formula  space group  theory  hole mass [m_e]
SbO4  C2/c  ML-r2SCAN+rVV10  9.1